# A fitted model's guesses (not calculations)

ML-r2SCAN shifted to the HSE06 gap run on tetragonal AgCu2PS4 (I-42m, #121) finished: index of refraction at 589 nm for light polarized perpendicular to the c-axis = 2.93